Neural-network predictions for real and hypothetical materials (not simulated directly)

InGa4S5 (space group Pnnm) by ML-r²SCAN+rVV10 → shear modulus G 22 GPa
Ca2PdZn6 (space group C2/m), (100) slab by an ML model of the study of adsorption in HSE06+D4 (starting from r²SCAN's structures) → H adsorption energy (HSE06+D4) -0.3 eV
Nb4O14Pb3Zn (space group C2/c) by ML-r²SCAN → bulk modulus K 134 GPa
P-6m2 ZrTe(10-10) on F-43m AlSb(111)B, fit 3 by ML-r²SCAN+rVV10 with HSE06 band edges (remark: this method failed a lab check) → n-SBH 1.2 eV